MoS2 (space group P63/mmc), interstitial Ga by an ML model of the study of a defect (r2SCAN+rVV10, against HSE06's band edges) (remark: further charges may be stable) → defect formation energy at mid-gap under the most favorable growth conditions 2.86 eV
Nb2S9 (space group P-1), N on the S site (N_S), at the chemical potential limit most favorable to the defect by ML-r2SCAN+rVV10 with HSE06 band edges (remark: further charges may be stable) → E_form (EF at midgap) 2.33 eV
C12H8ClNO5S (space group P-1), native S interstitial (S_i), at the chemical potential limit most favorable to the defect by ML-r2SCAN with HSE06 band edges (remark: further charges may be stable) → E_form (EF at midgap) 1.20 eV
K5P8 (space group C2/m), Si on the P site (Si_P), at the chemical potential limit most favorable to the defect by ML-r2SCAN with HSE06 band edges (remark: further charges may be stable) → E_form (EF at midgap) 0.64 eV
AlSiP3 (space group Pnma), Se on the P site (Se_P), at the chemical potential limit most favorable to the defect by ML-r2SCAN with HSE06 band edges (remark: further charges may be stable) → E_form (EF at midgap) 0.55 eV
Zn3Ga4Al3Ge3N13 (space group C2221), O on the N site (O_N) by an ML model of the study of a defect (r2SCAN, against HSE06's band edges) (remark: further charges may be stable) → defect formation energy at mid-gap under the most favorable growth conditions 0.46 eV
LiGe2P3 (space group Cmc21), native Li interstitial (Li_i), at the chemical potential limit most favorable to the defect by ML-r2SCAN with HSE06 band edges (remark: further charges may be stable) → E_form (EF at midgap) 0.58 eV
Cs2NpSe3 (space group C2/m), Se vacancy (V_Se), at the chemical potential limit most favorable to the defect by ML-r2SCAN+rVV10 with HSE06 band edges (remark: further charges may be stable) → E_form (EF at midgap) 0.55 eV
CdAlSbS (space group R3m), Be interstitial defect (Be_i), at the chemical potential limit most favorable to the defect by ML-r2SCAN+rVV10 with HSE06 band edges (remark: further charges may be stable) → E_form (EF at midgap) 2.07 eV
Cu2HgSn2S5 (space group Cm), Hg vacancy, in the growth that favours it most by ML-r2SCAN with HSE06 band edges (remark: further charges may be stable) → E_form (EF at midgap) 0.92 eV
Cd3ZnO4 (space group Pmn21), Al on Zn's site, in the growth that favours it most by ML-r2SCAN with HSE06 band edges (remark: further charges may be stable) → E_form (EF at midgap) -1.51 eV
La2CuGaSe5 (space group Cmc21), P on the Se site (P_Se), at the chemical potential limit most favorable to the defect by ML-r2SCAN+rVV10 with HSE06 band edges (remark: further charges may be stable) → E_form (EF at midgap) 1.07 eV
Bi3ScO6 (space group R-3), N on the O site (N_O), at the chemical potential limit most favorable to the defect by ML-r2SCAN with HSE06 band edges (remark: further charges may be stable) → E_form (EF at midgap) 2.60 eV
GdCdTiSbO7 (space group Imma), native O interstitial (O_i), at the chemical potential limit most favorable to the defect by ML-r2SCAN with HSE06 band edges (remark: further charges may be stable) → E_form (EF at midgap) 2.47 eV
BaZn4Se5 (space group P-4m2), La on the Ba site (La_Ba), at the chemical potential limit most favorable to the defect by ML-r2SCAN with HSE06 band edges (remark: further charges may be stable) → E_form (EF at midgap) -0.15 eV
Cu2MgSiSe3S (space group Cm), As on the Se site (As_Se) by an ML model of the study of a defect (r2SCAN, against HSE06's band edges, with one trapped carrier's self-interaction removed) (remark: further charges may be stable) → defect formation energy at mid-gap under the most favorable growth conditions 0.85 eV
ordered Ba0.75Sr2.25WO6 (space group P21), native Sr interstitial (Sr_i), at the chemical potential limit most favorable to the defect by ML-r2SCAN with HSE06 band edges (remark: further charges may be stable) → E_form (EF at midgap) 0.94 eV
orthorhombic antiperovskite Ca3SiO (space group Pnma), H interstitial defect (H_i), at the chemical potential limit most favorable to the defect by ML-r2SCAN with HSE06 band edges (remark: further charges may be stable) → E_form (EF at midgap) 1.06 eV
Ba3CeSn2O9 (space group C2/m), Tm on the Ce site (Tm_Ce), at the chemical potential limit most favorable to the defect by ML-r2SCAN with HSE06 band edges (remark: further charges may be stable) → E_form (EF at midgap) -0.10 eV
MgS (space group Fm-3m), N on S's site, in the growth that favours it most by ML-r2SCAN with HSE06 band edges (remark: further charges may be stable) → E_form (EF at midgap) 1.18 eV
Sn2Sb6Se11 (space group C2/m), Al on the Sb site (Al_Sb), at the chemical potential limit most favorable to the defect by ML-r2SCAN+rVV10 with HSE06 band edges (remark: further charges may be stable) → E_form (EF at midgap) 0.38 eV
YOCl (space group P4/nmm), O vacancy, in the growth that favours it most by ML-r2SCAN+rVV10 with HSE06 band edges (remark: further charges may be stable) → E_form (EF at midgap) -1.28 eV
IrSbP (space group P21/c), N on the P site (N_P), at the chemical potential limit most favorable to the defect by ML-r2SCAN with HSE06 band edges (remark: further charges may be stable) → E_form (EF at midgap) 3.05 eV
In6Bi3As4P3Se6 (space group Cc), Bi vacancy (V_Bi), at the chemical potential limit most favorable to the defect by ML-r2SCAN+rVV10 with HSE06 band edges (remark: further charges may be stable) → E_form (EF at midgap) 1.80 eV
Mg3WO6 (space group R-3), P on O's site, in the growth that favours it most by ML-r2SCAN with HSE06 band edges (remark: further charges may be stable) → E_form (EF at midgap) 2.88 eV
Hf2RhIrAs2 (space group Pm), N on the As site (N_As), at the chemical potential limit most favorable to the defect by ML-r2SCAN with HSE06 band edges (remark: further charges may be stable) → E_form (EF at midgap) 5.93 eV
Pb3GeO5 (space group P21), La on the Pb site (La_Pb), at the chemical potential limit most favorable to the defect by ML-r2SCAN with HSE06 band edges (remark: further charges may be stable) → E_form (EF at midgap) 0.06 eV
HgBeSe2 (space group Pna21), Ni on the Hg site (Ni_Hg), at the chemical potential limit most favorable to the defect by ML-r2SCAN with HSE06 band edges (remark: further charges may be stable) → E_form (EF at midgap) 0.58 eV
Ba4LaO(ScO3)3 (space group Cm), antisite La on the Ba sublattice (La_Ba), at the chemical potential limit most favorable to the defect by ML-r2SCAN with HSE06 band edges (remark: further charges may be stable) → E_form (EF at midgap) -1.47 eV
AgHg2GaS4 (space group I-42m), Ga vacancy (V_Ga), at the chemical potential limit most favorable to the defect by ML-r2SCAN with HSE06 band edges (remark: further charges may be stable) → E_form (EF at midgap) 1.74 eV
Li2CdNbS4 (space group Pna21), W on the Nb site (W_Nb) by an ML model of the study of a defect (r2SCAN, against HSE06's band edges) (remark: further charges may be stable) → defect formation energy at mid-gap under the most favorable growth conditions 0.68 eV
CuCdAlTe3 (space group Cm), In on the Cu site (In_Cu), at the chemical potential limit most favorable to the defect by ML-r2SCAN+rVV10 with HSE06 band edges (remark: further charges may be stable) → E_form (EF at midgap) 1.58 eV